Estimates, from a fitted model

Columns: ML-estimated formation enthalpy [eV/atom]; ML-estimated coefficient of thermal conductivity [W/(m K)]; ML-estimated hardness [GPa]; ML-estimated volume per atom [Å³]
Cr$_{1.9}$Cu$_{0.1}$K$_2$O$_8$Pb: -1.85, 1.3, 2.23, 15.8
Eu$_2$H$_{10}$Zn$_3$: -0.32, 3.1, 3.17, 11.1
MgOsIO$_7$: -1.20, 1.7, 4.30, 14.4
TlH4NBr4: -0.52, 0.46, 0.412, 21
ZrGe (Fm$\bar{3}$m, No. 225): -0.92, 19, 8.4, 18.8
Y3AgSnH12: -0.40, 2.4, 3.45, 10.5
K$_2$TaF$_6$: -3.30, 1.5, 2.41, 15.4
NbI$_4$: -0.53, 0.8, 1.09, 37
PtBr$_4$: -0.36, 1.4, 1.09, 28
CsKCl$_2$: -2.28, 1.4, 0.148, 35
SrAlSnO$_4$F: -3.00, 3.0, 6.7, 12.8
Cu5Pd2O11: -0.52, 9, 7.4, 10.6
Ag$_3$InS$_3$ (R3c, No. 161): -0.35, 0.32, 1.07, 21
HfIn$_{0.3}$Zn$_{2.7}$: -0.29, 26, 4.21, 16.7
CClP: 0.25, 4.1, 1.63, 24
Ga$_5$Cr$_3$: -0.12, 3.5, 4.26, 14.6
GeWO4: -1.97, 6.5, 13.6, 10.7
Sr4Al2O7: -3.31, 2.2, 6.5, 14.4
WS$_3$: -0.53, 8, 2.91, 21
SmB3N4: -1.36, 6.9, 17.1, 9.9
RuPbO4: -1.11, 3.1, 5.6, 12.6
CeSnO$_4$: -2.86, 7.6, 9.8, 12.9
Hg$_2$C$_6$: 0.50, 27, 4.65, 15.7
Ba$_2$CaSi$_6$P$_2$O$_{12}$: -2.90, 2.3, 8.0, 14.8